| Compound | Method | Remark | Predicted Tauc optical gap [eV] |
|---|---|---|---|
| non-crystalline (Al2O3)0.622(HfO2)0.319(Nb2O5)0.059 | ML-r²SCAN with HSE06's shift | a learned potential made the glass; this method failed a lab check | 4.6 |